Surrogate-model predictions for real and hypothetical materials

When ZnSbP (space group No. 76) is calculated with ML-r²SCAN shifted to the HSE06 gap, the RI at 589 nm (polarization ⊥ c) is 4.54.

We ran ML-r²SCAN+U+rVV10 shifted to the HSE06 gap on Li₃CoCl₅ (space group No. 140) and found that its RI at 589 nm (polarization ⊥ c) is 1.73.

We ran ML-r²SCAN+U+rVV10 shifted to the HSE06 gap on Ti3MoH16N2O12F6 (space group P3221) and found that its RI at 589 nm (polarization ⊥ c) is 1.74.

We ran ML-r²SCAN shifted to the HSE06 gap+SOC on Ra₂IBrF₂ (space group No. 99) and found that its RI at 589 nm (polarization ⊥ c) is 1.86.